Surrogate-model predictions

| Formula | Space group | System | Theory | Remark | Result |
|---|---|---|---|---|---|
| C-type Y2O3 | - | Zr–La defect pair (ZrY–LaY) | estimated HSE06 | shallow levels aren't counted | transition level above valence band (+2/+1) 0.15 eV |
| corundum Al2O3 | #167 | Ga hopping between interstitial positions, charge state -1 | ML-predicted HSE06 | - | migration barrier 1.67 eV |
| bixbyite In2O3 | #206 | F–Cu defect pair (FO–CuIn) | ML-estimated HSE06 | shallow levels aren't counted | transition level below conduction band (0/-1) 1.17 eV |
| alpha-quartz SiO2 | P3221 | Hf on Si's site next to Nb on Si's site | ML-HSE06 | - | binding energy (positive if they attract) (Hf_Si(0) + Nb_Si(+1) → Hf_Si–Nb_Si(+1)) 0.13 eV |
| wurtzite GaN | P63mc | F on N's site next to interstitial Ni | estimated HSE06 | - | binding energy (positive if they attract) (F_N(+2) + Ni_i(0) → F_N–Ni_i(+2)) 0.32 eV |
| cubic Sc2O3 | - | Te–Se defect pair (TeO–SeO) | surrogate HSE06 | - | binding energy (positive if they attract) (Se_O(0) + Te_O(-2) → Se_O–Te_O(-2)) 0.73 eV |
| diamond-cubic C | #227 | Cr hopping between interstitial positions, charge state +1 | surrogate HSE06 | - | migration barrier 1.55 eV |
| 2H-WSe2 | - | Li–vacancy defect pair (Li(i)–V(Se)) | ML-HSE06 | - | binding energy (positive if they attract) (v_Se(-1) + Li_i(+1) → v_Se–Li_i(0)) 0.85 eV |
| rocksalt MgO | - | Mn–C defect pair (MnMg–CO) | ML-predicted HSE06 | shallow levels aren't counted | transition level above valence band (+6/+4) 0.59 eV |
| wurtzite ZnO | - | Li–C defect pair (LiZn–CO) | surrogate HSE06 | - | binding energy (positive if they attract) (between neutral defects) 1.58 eV |
| alpha-quartz GeO2 | #152 | C–P defect pair (C(i)–P(Ge)) | estimated HSE06 | shallow levels aren't counted | transition level above valence band (+3/+1) 2.4 eV |
| wurtzite BeO | P63mc | C on O's site next to Ga on O's site | ML-predicted HSE06 | - | binding energy (positive if they attract) (C_O(0) + Ga_O(0) → C_O–Ga_O(0)) 3.58 eV |